Estimates for ideal, clean interfaces

{"formula": "Pm-3m HfRu(110) on Pm-3m Ti3AlC(100)", "xc": "estimated r²SCAN+rVV10", "work of separation [J/m²]": 3.71}
{"formula": "cubic ScAs(100) covered by cubic Nb3Au(100)", "xc": "estimated r²SCAN+rVV10", "work of separation [J/m²]": 2.2}
{"formula": "tetragonal NdOCl(001) covered by orthorhombic SrBi2Ta2O9(100)", "xc": "estimated r²SCAN+rVV10", "work of separation [J/m²]": 0.91}
{"formula": "monoclinic CuAl(10-1) covered by cubic YbIn(110)", "xc": "estimated r²SCAN+rVV10", "work of separation [J/m²]": 2.2}
{"formula": "hexagonal ZrTe(11-20) covered by orthorhombic AuSn4(010)", "xc": "estimated r²SCAN+rVV10", "work of separation [J/m²]": 1.15}
{"formula": "cubic Ca3PN(110) covered by hexagonal Ru(0001)", "xc": "estimated r²SCAN+rVV10", "remark": "this method failed a lab check: work of separation", "work of separation [J/m²]": 1.31}
{"formula": "rhombohedral Mo3Te4(01-12) covered by hexagonal PdTe(10-11)", "xc": "estimated r²SCAN+rVV10", "work of separation [J/m²]": 0.58}
{"formula": "cubic YZn(111) covered by orthorhombic PtSi(011)", "xc": "estimated r²SCAN+rVV10", "work of separation [J/m²]": 3.17}
{"formula": "orthorhombic PrScO3(101) covered by hexagonal Hf(0001)", "xc": "estimated r²SCAN+rVV10", "remark": "this method failed a lab check: work of separation", "work of separation [J/m²]": 2.36}
{"formula": "cubic LuMg(100) covered by hexagonal Nb5N6(10-10)", "xc": "estimated r²SCAN+rVV10", "work of separation [J/m²]": 4.84}
{"formula": "cubic K2O(111) covered by tetragonal Ag2ZnSnS4(001)", "xc": "estimated r²SCAN+rVV10", "work of separation [J/m²]": 1.02}
{"formula": "cubic ScPd3(110) covered by tetragonal Y2BiO2(103)", "xc": "estimated r²SCAN+rVV10", "work of separation [J/m²]": 1.95}
{"formula": "orthorhombic ScGe2(010) covered by cubic ScPt3(100)", "xc": "estimated r²SCAN+rVV10", "work of separation [J/m²]": 4.14}
{"formula": "orthorhombic HfSi2(021) covered by cubic ScS(100)", "xc": "estimated r²SCAN+rVV10", "work of separation [J/m²]": 1.3}
{"formula": "orthorhombic LaLuO3(001) covered by cubic VN(100)", "xc": "estimated r²SCAN+rVV10", "remark": "this method failed a lab check: work of separation", "work of separation [J/m²]": 1.43}
{"formula": "P-6m2 MoP(10-10) on Cmcm TaB(111)", "xc": "estimated r²SCAN+rVV10", "work of separation [J/m²]": 3.54}
{"formula": "orthorhombic NiSi(001) covered by hexagonal WC(11-20)", "xc": "estimated r²SCAN+rVV10", "work of separation [J/m²]": 4.59}
{"formula": "cubic MgPd(110) covered by cubic TiN(100)", "xc": "estimated r²SCAN+rVV10", "work of separation [J/m²]": 1.73}
{"formula": "rhombohedral NaTmS2(0001) covered by orthorhombic ZrPtGe(101)", "xc": "estimated r²SCAN+rVV10", "remark": "this method failed a lab check: work of separation", "work of separation [J/m²]": 1.1}
{"formula": "P-3m1 Ag2F(01-11) on F-43m AlSb(110)", "xc": "estimated r²SCAN+rVV10", "remark": "this method failed a lab check: work of separation", "work of separation [J/m²]": 1.77}
{"formula": "tetragonal SrHBr(001) covered by tetragonal GeO2(110)", "xc": "estimated r²SCAN+rVV10", "work of separation [J/m²]": 0.33}
{"formula": "P63/mmc AuSn(0001) on P6/mmm TiB2(0001)", "xc": "estimated r²SCAN+rVV10", "work of separation [J/m²]": 3.82}
{"formula": "rhombohedral CrGeTe3(0001) covered by rhombohedral NaHoS2(0001)", "xc": "estimated r²SCAN+rVV10", "work of separation [J/m²]": 0.27}
{"formula": "cubic LiAlSi(110) covered by tetragonal W5Si3(110)", "xc": "estimated r²SCAN+rVV10", "remark": "this method failed a lab check: work of separation", "work of separation [J/m²]": 2.88}